{"formula": "Rb2TiF6", "sg": "Fm-3m", "case": "(110) surface, from the bulk band edges", "xc": "ML-DFT-r2SCAN", "VBM depth below vacuum [eV]": 9.25}
{"formula": "ZnSeO3", "sg": "Pbca", "case": "neutral O vacancy defect, O-rich", "xc": "ML-DFT-r2SCAN", "E_form [eV]": 2.85}
{"formula": "NaZnSnSb", "sg": "P61", "case": "Sb on Na's site", "xc": "ML-r²SCAN+rVV10 with HSE06 band edges", "remark": "further charges may be stable", "(0/+) charge transition level above the VBM [eV]": 0.32}
{"formula": "Ba2P2O7", "sg": "Amm2", "case": "P migration by the vacancy mechanism, charge: 2, path: the easiest", "xc": "ML-HSE06 on a learned potential's paths", "migration barrier [eV]": 1.56}
{"formula": "Zn2Sm4O", "sg": "Pca21", "case": "(100) surface", "xc": "ML-r²SCAN+rVV10", "WF [eV]": 2.91}
{"formula": "In0.75Ga0.25As0.625P0.375/Al0.5Ga0.5As0.375Sb0.625 on InAs(001)", "xc": "ML-HSE06 + SOC", "remark": "this method failed a lab check", "valence band step from Al0.5Ga0.5As0.375Sb0.625 to In0.75Ga0.25As0.625P0.375 [eV]": -0.27}
{"formula": "amorphous P77Y13Si10 oxide", "xc": "ML-r²SCAN+rVV10", "remark": "a learned potential made the glass", "formation energy per atom [eV atom⁻¹]": -2.56}
{"formula": "Co7YO12", "sg": "P-1", "case": "(011) surface, from the bulk band edges", "xc": "ML-DFT-HSE06", "VBM depth below vacuum [eV]": 7.15}
{"formula": "Al3BN4", "sg": "Pc", "xc": "ML-DFT-r2SCAN", "mh* [m_e]": 1.69}
{"formula": "Sn4Mg7Sr3", "sg": "Immm", "xc": "ML-DFT-r2SCAN", "electrical resistivity at 300 K [uOhm cm]": 67}
{"formula": "MgGd2BaO5", "sg": "Immm", "xc": "ML-DFT-r2SCAN", "estimated band gap [eV]": 3.24}
{"formula": "CuNaTe", "sg": "P63/mmc", "xc": "ML-DFT-r2SCAN", "clamped-ion permittivity ε∞ computed with the r2SCAN functional": 7.66}
{"formula": "W", "case": "dilute Si impurity", "xc": "ML-DFT-r2SCAN", "enthalpy of solution from the pure element [eV]": 0.53}
{"formula": "Ni3BiO6", "sg": "Pbcm", "case": "neutral O vacancy defect, O-rich", "xc": "ML-r²SCAN+U", "E_form [eV]": 1.36}
{"formula": "amorphous Mg0.7Ca0.3O1.41N0.16 on Si", "xc": "ML-r²SCAN with hybrid band edges", "remark": "a learned potential made the glass; this method failed a lab check", "ΔEc (Mg0.7Ca0.3O1.41N0.16 minus Si) [eV]": 1.24}
{"formula": "Zn4CoZr5", "sg": "P4/mmm", "xc": "ML-DFT-r2SCAN", "ΔHf [eV atom⁻¹]": -0.30}
{"formula": "AlGeTe", "sg": "R-3m", "case": "(10-14) surface", "xc": "an ML model of the study of adsorption in HSE06 (starting from r²SCAN's structures)", "adsorption energy E_ads of H at the HSE06 level [eV]": -0.01}
{"formula": "Cr3AgO8", "sg": "C2/m", "xc": "ML-r²SCAN+U+rVV10", "modulus of rigidity [GPa]": 29.1}
{"formula": "AlBiSeF4", "sg": "I-4", "case": "(001) surface", "xc": "ML-r²SCAN+rVV10", "VBM depth below vacuum [eV]": 6.74}
{"formula": "Au(111) on Ta2O5(111) (B-type pentoxide structure)", "xc": "ML-r²SCAN+rVV10 with HSE06 band edges", "Schottky barrier height for electrons [eV]": 1.64}
{"formula": "Pm-3m TmAu(111)/P42/nmc ZrO2(100)", "xc": "ML-r²SCAN+rVV10", "remark": "this method failed a lab check", "ideal work of separation [J/m2]": 2.32}
{"formula": "Fe4Eu8Sr3O15", "sg": "P1", "xc": "ML-DFT-r2SCAN", "bulk modulus [GPa]": 104}
{"formula": "amorphous silicon aluminum lanthanum oxynitride (Al/(Si+Al+La) = 0.29, La/(Si+Al+La) = 0.19, N/(N+O) = 0.16)", "xc": "ML-DFT-r2SCAN", "remark": "a learned potential made the glass", "formation energy per atom [eV atom⁻¹]": -2.81}
{"formula": "TiPt3", "sg": "R-3m", "xc": "ML-DFT-r2SCAN", "estimated band gap [eV]": 0.00}